{"compound": "amorphous La79Al21 oxide", "method": "ML-r²SCAN with HSE06's shift", "remark": "a learned potential made the glass; this method failed a lab check", "predicted Tauc optical gap [eV]": 5.1}
{"compound": "amorphous La57Ta43 oxide", "method": "ML-r²SCAN with HSE06's shift", "remark": "a learned potential made the glass; this method failed a lab check", "predicted Tauc optical gap [eV]": 5.1}
{"compound": "Si₀.₉₈Hf₀.₀₂O₀.₂₇N₁.₁₅ glass", "method": "ML-r²SCAN with HSE06's shift", "remark": "a learned potential made the glass; this method failed a lab check", "predicted Tauc optical gap [eV]": 4.3}
{"compound": "amorphous Ta48Lu29Al23 oxide", "method": "ML-r²SCAN with HSE06's shift", "remark": "a learned potential made the glass; this method failed a lab check", "predicted Tauc optical gap [eV]": 4.9}
{"compound": "(GeO₂)₀.₅(Nb₂O₅)₀.₁₁₁(HfO₂)₀.₂₂₂(TeO₂)₀.₁₆₇ glass", "method": "ML-r²SCAN with HSE06's shift", "remark": "a learned potential made the glass; this method failed a lab check", "predicted Tauc optical gap [eV]": 4.4}
{"compound": "amorphous W45Bi30Ga25 oxide", "method": "ML-r²SCAN with HSE06's shift", "remark": "a learned potential made the glass; this method failed a lab check", "predicted Tauc optical gap [eV]": 4.0}
{"compound": "Nb₁₆Te₈₄ glass (at.%)", "method": "ML-r²SCAN with HSE06's shift", "remark": "a learned potential made the glass; this method failed a lab check", "predicted Tauc optical gap [eV]": 0.7}
{"compound": "Al₂₇Te₃₈S₃₅ glass (at.%)", "method": "ML-r²SCAN with HSE06's shift", "remark": "a learned potential made the glass; this method failed a lab check", "predicted Tauc optical gap [eV]": 1.0}
{"compound": "W₀.₅₃Sr₀.₄₇O₀.₉₉N₀.₇₂ glass", "method": "ML-r²SCAN with HSE06's shift", "remark": "a learned potential made the glass; this method failed a lab check", "predicted Tauc optical gap [eV]": 3.6}
{"compound": "Si₀.₆₁Ba₀.₃₅Y₀.₀₄O₀.₉₇N₀.₄₄ glass", "method": "ML-r²SCAN with HSE06's shift", "remark": "a learned potential made the glass; this method failed a lab check", "predicted Tauc optical gap [eV]": 4.6}
{"compound": "(Nb₂O₅)₀.₉(La₂O₃)₀.₁ glass", "method": "ML-r²SCAN with HSE06's shift", "remark": "a learned potential made the glass; this method failed a lab check", "predicted Tauc optical gap [eV]": 4.2}
{"compound": "(SiO₂)₀.₄₈₄(GeO₂)₀.₄₁₈(Y₂O₃)₀.₀₅₅(B₂O₃)₀.₀₄₄ glass", "method": "ML-r²SCAN with HSE06's shift", "remark": "a learned potential made the glass; this method failed a lab check", "predicted Tauc optical gap [eV]": 5.6}
{"compound": "(SiO₂)₀.₆₂₉(B₂O₃)₀.₁₅₁(Al₂O₃)₀.₁₀₇(TiO₂)₀.₁₁₃ glass", "method": "ML-r²SCAN with HSE06's shift", "remark": "a learned potential made the glass; this method failed a lab check", "predicted Tauc optical gap [eV]": 4.8}
{"compound": "ZrO₂–TiO₂–HfO₂ glass (77 mol% ZrO₂, 16 mol% TiO₂, 7 mol% HfO₂)", "method": "ML-r²SCAN with HSE06's shift", "remark": "a learned potential made the glass; this method failed a lab check", "predicted Tauc optical gap [eV]": 4.5}
{"compound": "Ga₂₃Ge₇Sb₁₈Te₅₂ glass (at.%)", "method": "ML-r²SCAN with HSE06's shift", "remark": "a learned potential made the glass; this method failed a lab check", "predicted Tauc optical gap [eV]": 0.8}
{"compound": "As₁₂Te₂₁Se₆₇ glass (at.%)", "method": "ML-r²SCAN with HSE06's shift", "remark": "a learned potential made the glass; this method failed a lab check", "predicted Tauc optical gap [eV]": 1.0}
{"compound": "amorphous Zr37Se63", "method": "ML-r²SCAN with HSE06's shift", "remark": "a learned potential made the glass; this method failed a lab check", "predicted Tauc optical gap [eV]": 2.1}
{"compound": "W₀.₈₁P₀.₁₉O₂.₁₉N₀.₄₈ glass", "method": "ML-r²SCAN with HSE06's shift", "remark": "a learned potential made the glass; this method failed a lab check", "predicted Tauc optical gap [eV]": 3.5}
{"compound": "(SiO₂)₀.₅₈₂(Al₂O₃)₀.₀₉₉(ZnO)₀.₁₇₆(TiO₂)₀.₁₄₃ glass", "method": "ML-r²SCAN with HSE06's shift", "remark": "a learned potential made the glass; this method failed a lab check", "predicted Tauc optical gap [eV]": 4.6}
{"compound": "TeO₀.₈N₀.₈ glass", "method": "ML-r²SCAN with HSE06's shift", "remark": "a learned potential made the glass; this method failed a lab check", "predicted Tauc optical gap [eV]": 2.4}
{"compound": "(HfO₂)₀.₈₃(TiO₂)₀.₁(WO₃)₀.₀₇ glass", "method": "ML-r²SCAN with HSE06's shift", "remark": "a learned potential made the glass; this method failed a lab check", "predicted Tauc optical gap [eV]": 4.2}
{"compound": "(SiO₂)₀.₈₄₄(P₂O₅)₀.₀₈₇(Y₂O₃)₀.₀₆₉ glass", "method": "ML-r²SCAN with HSE06's shift", "remark": "a learned potential made the glass; this method failed a lab check", "predicted Tauc optical gap [eV]": 6.9}
{"compound": "(SiO₂)₀.₅₇₁(MgO)₀.₃₃(Al₂O₃)₀.₀₉₉ glass", "method": "ML-r²SCAN with HSE06's shift", "remark": "a learned potential made the glass; this method failed a lab check", "predicted Tauc optical gap [eV]": 6.1}
{"compound": "Ga₂₃Si₁₆Sb₃₅Te₂₆ glass (at.%)", "method": "ML-r²SCAN with HSE06's shift", "remark": "a learned potential made the glass; this method failed a lab check", "predicted Tauc optical gap [eV]": 0.5}
{"compound": "Ge₂₅Sb₃₂Se₄₃ glass (at.%)", "method": "ML-r²SCAN with HSE06's shift", "remark": "a learned potential made the glass; this method failed a lab check", "predicted Tauc optical gap [eV]": 0.7}
{"compound": "In₄₃Ge₄S₅₃ glass (at.%)", "method": "ML-r²SCAN with HSE06's shift", "remark": "a learned potential made the glass; this method failed a lab check", "predicted Tauc optical gap [eV]": 1.1}
{"compound": "(HfO₂)₀.₇₇(BaO)₀.₁₄(TiO₂)₀.₀₉ glass", "method": "ML-r²SCAN with HSE06's shift", "remark": "a learned potential made the glass; this method failed a lab check", "predicted Tauc optical gap [eV]": 4.6}
{"compound": "amorphous Al53Si24B23 oxynitride with 60% N", "method": "ML-r²SCAN with HSE06's shift", "remark": "a learned potential made the glass; this method failed a lab check", "predicted Tauc optical gap [eV]": 4.7}
{"compound": "a-Hf0.57Si0.26Al0.17O1.465N0.3", "method": "ML-r²SCAN with HSE06's shift", "remark": "a learned potential made the glass; this method failed a lab check", "predicted Tauc optical gap [eV]": 4.5}
{"compound": "Hf₀.₇₉Al₀.₁₆Mg₀.₀₅O₁.₇₁N₀.₁₁ glass", "method": "ML-r²SCAN with HSE06's shift", "remark": "a learned potential made the glass; this method failed a lab check", "predicted Tauc optical gap [eV]": 4.7}
{"compound": "Zr₂₁Co₁₉Ge₃₅Te₂₅ glass (at.%)", "method": "ML-r²SCAN with HSE06's shift", "remark": "a learned potential made the glass; this method failed a lab check", "predicted Tauc optical gap [eV]": 1.7}
{"compound": "amorphous Sb20Te49Se31", "method": "ML-r²SCAN with HSE06's shift", "remark": "a learned potential made the glass; this method failed a lab check", "predicted Tauc optical gap [eV]": 0.7}